Rough figures, taken from calculations and perturbed at random

When the N–Sr complex (N<sub>O</sub>–Sr<sub>Hf</sub>) in polar orthorhombic hafnium oxide [Pca2<sub>1</sub>, orthorhombic] is calculated with approximate HSE06, the E(2+/+) - E<sub>VBM</sub> is 1.94 eV.